Surrogate-model predictions

crystal; method; remark; work of separation [J/m²]
cubic Pt(100)/cubic Rb₂O(111); surrogate r2SCAN+rVV10; this method failed a lab check: work of separation; 0.91
orthorhombic Cu₃Al(021)/cubic SiGe(110); surrogate r2SCAN+rVV10; this method failed a lab check: work of separation; 2.2